Machine-learning estimates for possibly hypothetical materials (not first-principles results)

We ran ML-r²SCAN and PBEsol+U on Ho6MnSi2S14 (P-1) and found that its static εr is 17.

We ran ML-r²SCAN and HSE06 on Li2CuC3Br3Cl6 (P21/m) and found that its static εr is 5.3.

When Pb3CrO6 (lead chromium oxide) (R3) is calculated with ML-HSE, the static εr is 32.

When MgTl2F8 (magnesium thallium fluoride) (P2_1/c) is calculated with ML-r²SCAN, the static εr is 8.

When MnInAlS4 (manganese indium aluminum sulfide) (Pm) is calculated with ML-r²SCAN and r²SCAN+rVV10, the static εr is 9.

We ran ML-r²SCAN+U and HSE06 on ScZrTaO6 (scandium zirconium tantalum oxide) (P4_2nm) and found that its static εr is 32.

When Co11O15N (P1) is calculated with ML-r²SCAN, the static εr is 12.

We ran ML-r²SCAN on Ca3Al2F12 (calcium aluminum fluoride) (Pnnm) and found that its static εr is 5.9.

We ran ML-r²SCAN+U and HSE06 on Ba3Li4V3RhO15 (Ima2) and found that its static εr is 13.

When Ba3CrTi2O9 (barium chromium titanium oxide) (C2/m) is calculated with ML-r²SCAN+U and HSE06, the static εr is 96.

When ZnIn3AsSe4 (P1) is calculated with ML-r²SCAN+rVV10, the static εr is 11.

We ran ML-r²SCANh on Hg2Zn3Se5 (Imm2) and found that its static εr is 13.

We ran ML-r²SCAN on Ba9Na4Ta3PO21 (I-4) and found that its static εr is 20.

We ran ML-r²SCAN and r²SCAN+rVV10 on Tl2SiSe3 (P-1) and found that its static εr is 20.

We ran ML-r²SCAN+rVV10 on Tl3Sb2Cl9 (Pnma) and found that its static εr is 25.

When Ag2AuAsS4 (Amm2) is calculated with ML-r²SCAN and r²SCAN+rVV10, the static εr is 11.

We ran ML-PBEsol+U on La2MnVO6 (lanthanum manganese vanadium oxide) (P2_1/c) and found that its static εr is 38.

When Mg4As2O9 (P-3c1) is calculated with ML-r²SCAN, the static εr is 10.

When BiCO4 (P-1) is calculated with ML-r²SCANh, the static εr is 23.

When CaSiO3 (Pm-3m) is calculated with ML-r²SCAN0, the static εr is 18.

We ran ML-r²SCAN on BaCu2SnS4 (barium copper tin sulfide) (I222) and found that its static εr is 11.

When Ni3MnO5 (nickel manganese oxide) (C2/m) is calculated with ML-r²SCAN+U, with HSE06's ε∞, the static εr is 11.

When BOF3 (Cm) is calculated with ML-r²SCAN+U+rVV10 and HSE06, the static εr is 3.6.

When PbVO3 (lead vanadium oxide) (Imma) is calculated with ML-r²SCAN+U and HSE06, the static εr is 30.